Surrogate-model predictions

| Formula | Functional | Remark | W_sep [J m-2] |
|---|---|---|---|
| P63/mcm Zr5Si3(10-10) on Pm-3m NbIr3(110) | ML-r2SCAN+rVV10 | - | 5.77 |
| zirconium(101̄1) (P6₃/mmc)/dysprosium oxytelluride (102) (I4/mmm) junction | ML-r2SCAN+rVV10 | this method failed a lab check: work of separation | 2.19 |
| carbon(0001) (P6₃/mmc)/titanium aluminide (101) (P4/mmm) junction | ML-r2SCAN+rVV10 | - | 0.65 |
| lithium hexafluorozirconate (101̄0) (P3̄1m)/BaMg₂Bi₂(101̄1) (P3̄m1) junction | ML-r2SCAN+rVV10 | - | 0.39 |
| P-62m CaAgAs(10-10) on R-3m Bi2Se3(0001) | ML-r2SCAN+rVV10 | - | 0.72 |
| Na₂PtO₂(001) (Immm)/Bi₂Al₄O₉(010) (Pbam) junction | ML-r2SCAN+rVV10 | - | 0.79 |
| calcium oxide (100) (Fm3̄m)/Cu₂CdSiSe₄(110) (Pmn2₁) junction | ML-r2SCAN+rVV10 | - | 0.45 |
| dinickel germanide (001) (Pnma)/zinc hexafluorostannate (011̄2) (R3̄) junction | ML-r2SCAN+rVV10 | this method failed a lab check: work of separation | 0.72 |
| dinickel boride (211) (I4/mcm)/ruthenium(101̄1) (P6₃/mmc) junction | ML-r2SCAN+rVV10 | - | 5.28 |
| P42/mnm ZnF2(100) on Pa-3 RuTe2(110) | ML-r2SCAN+rVV10 | - | 0.58 |
| I4/mcm Ta2Si(112) on Pm-3m VTc(110) | ML-r2SCAN+rVV10 | - | 4.75 |
| Ta₃S₂(010) (Aem2)/magnesium stannide (110) (Fm3̄m) junction | ML-r2SCAN+rVV10 | this method failed a lab check: work of separation | 0.55 |
| tungsten carbide (101̄1) (P6̄m2)/cobalt(111) (Fm3̄m) junction | ML-r2SCAN+rVV10 | - | 4.6 |
| calcium bromide (010) (Pnnm)/gallium nitride (110) (F4̄3m) junction | ML-r2SCAN+rVV10 | - | 0.95 |
| Y₃Ge₅(001) (Fdd2)/Mo₂GaC(0001) (P6₃/mmc) junction | ML-r2SCAN+rVV10 | - | 3.64 |
| iridium monosilicide (010) (Pnma)/niobium(111) (Im3̄m) junction | ML-r2SCAN+rVV10 | - | 4.59 |
| BaAg₅(112̄1) (P6/mmm)/rubidium iodide (100) (Fm3̄m) junction | ML-r2SCAN+rVV10 | this method failed a lab check: work of separation | 0.43 |
| magnesium diboride (101̄1) (P6/mmm)/MgAl₂Se₄(0001) (R3̄m) junction | ML-r2SCAN+rVV10 | this method failed a lab check: work of separation | 0.35 |
| NaTlO₂(101̄4) (R3̄m)/calcium bromide (010) (Pnnm) junction | ML-r2SCAN+rVV10 | - | 0.35 |
| TiRu(111) (Pm3̄m)/calcium uranate (011̄2) (R3̄m) junction | ML-r2SCAN+rVV10 | this method failed a lab check: work of separation | 2.52 |
| P63/mmc PtSb(10-11) on P4/mmm TaRu(101) | ML-r2SCAN+rVV10 | - | 3.13 |
| CaAg(010) (Cmcm)/barium zinc fluoride (010) (Cmc2₁) junction | ML-r2SCAN+rVV10 | this method failed a lab check: work of separation | 0.62 |
| P4/mmm CoPt(100) on C2/m Hf2Te(001) | ML-r2SCAN+rVV10 | - | 2.87 |
| Fd-3m C(110) on P4/mmm TlAlF4(001) | ML-r2SCAN+rVV10 | - | 0.36 |
| thorium monophosphide (100) (Fm3̄m)/strontium stannate (010) (Pnma) junction | ML-r2SCAN+rVV10 | this method failed a lab check: work of separation | 2.64 |
| P4/mmm Sr2Nb5O9(001) on P4/nmm ThOS(001) | ML-r2SCAN+rVV10 | this method failed a lab check: work of separation | 1.47 |
| Ta₂Ni(110) (I4/mcm)/VTc(110) (Pm3̄m) junction | ML-r2SCAN+rVV10 | - | 5.31 |
| rhodium(001)/osmium diboride (110) interface | ML-r2SCAN+rVV10 | this method has passed no lab check, and failed one on pairs that react | 4.81 |
| hafnium trisulfide (001) (P2₁/m)/potassium aurate (010) (Pmmm) junction | ML-r2SCAN+rVV10 | - | 0.22 |
| tungsten disilicide (001) (I4/mmm)/hafnium oxide (101) (P4₂/nmc) junction | ML-r2SCAN+rVV10 | this method failed a lab check: work of separation | 1.82 |
| ruthenium aluminide (110)/vanadium nitride (001) interface | ML-r2SCAN+rVV10 | this method has passed no lab check, and failed one on pairs that react | 2.52 |
| CaGa₄O₇(110) (C2/c)/KLaO₂(101̄4) (R3̄m) junction | ML-r2SCAN+rVV10 | - | 1.67 |